tetragonal YTi3Ga3Fe13P (P4mm), (102)-oriented surface by ML-DFT-r2SCAN -> r2SCAN E_ad(NH3) -1.24 eV
Fm-3m TiC(100)/P63/mmc SrIn2P2(0001) by ML-r2SCAN+rVV10 with HSE06 band edges (remark: this method failed a lab check) -> electron injection barrier 0.90 eV
Ga0.67In0.33O1.5 glass by ML-r2SCAN+rVV10 (remark: a learned potential made the glass) -> density 5.85 g/cc
film of P63mc GaN(10-10) on Cmcm Ta3N5(001) by ML-r2SCAN+rVV10 (remark: this method failed a lab check) -> ideal work of separation 2.13 J/m2
thallium in molybdenum at 700 K by ML-DFT-r2SCAN -> ΔG_seg (bulk → GB) -1.34 eV
monoclinic Ta3Mn7 (C2/m), (40-1)-oriented surface by ML-DFT-r2SCAN -> vacuum work function 4.06 eV
H-terminated diamond(001) contacted by PtSi by ML-DFT-r2SCAN -> interfacial energy 1.49 J/m2
monoclinic AlV2InO8 (P2) by ML-DFT-r2SCAN -> estimated energy gap 2.39 eV
CuAsTe (Pnma) by ML-DFT-r2SCAN -> shear elastic modulus 23.3 GPa
monoclinic Ti6C5 (C2/m), V_C^{×} center, μ_C at the C-rich limit by ML-DFT-r2SCAN -> energy of formation 1.86 eV
CdAg6Hg2Pd3S12 (Imm2) by ML-DFT-r2SCAN -> low-frequency dielectric constant 17.0
tetragonal Sr4NiO5 (I-4) by ML-r2SCAN+U and HSE06 -> low-frequency dielectric constant 16.4
monoclinic Ag3CuS3 (P21/m) by ML-DFT-HSE06 -> estimated energy gap 0.00 eV
monoclinic CaYAuS3 (P21/m), V_Y center, at the defect's most favorable μ limit by ML-r2SCAN with HSE06 band edges (remark: further charges may be stable) -> defect formation energy at mid-gap 1.55 eV
monoclinic Cu3TiO4 (P21/c) by ML-DFT-HSE06 -> heat of formation -1.55 eV/atom
amorphous S67Y33 oxide by ML-r2SCAN+rVV10 (remark: a learned potential made the glass) -> formation energy per atom (E_form) -2.50 eV/atom
β-Ga1.25Al0.75O3/β-Al0.25In0.5Ga1.25O3 interface, coherently strained to (001)-oriented β-Al1.5In0.25Ga0.25O3 by an ML model of a dielectric-dependent hybrid with spin–orbit coupling (remark: this method failed a lab check) -> barrier height for holes going from the first layer to the second layer -0.33 eV
monoclinic CoFe5N6 (C2) by ML-DFT-r2SCAN -> bulk elastic modulus 155 GPa
beryllium in aluminum at 450 K by ML-DFT-r2SCAN -> ΔG_seg (bulk → GB) -0.38 eV
Li2SnGeS4 (Cm) by ML-DFT-r2SCAN -> electron band mass 0.60 m₀
monoclinic Cs2PrH7N2 (C2/c) by ML-DFT-r2SCAN -> hole effective mass m_p* 3.9 m₀
Si0.43Ti0.35Ta0.22OxNy glass (N/(N+O) = 0.4) by an ML model of a learned potential -> density 4.54 g/cc
amorphous Si88Ca12 oxynitride with 73% N by ML-r2SCAN+rVV10 (remark: a learned potential made the glass) -> formation energy per atom (E_form) -1.59 eV/atom
Mg33Sb37Se30 glass by ML-r2SCAN+rVV10 (remark: a learned potential made the glass) -> elastic modulus 41.5 GPa